Rough figures, taken from calculations and perturbed at random

compound; space group; case; method; migration barrier in the (0 0 1) plane [eV]
wurtzite zinc oxide; #186; K hopping between interstitial positions, q=+1; approximate DFT-r2SCAN; 0.16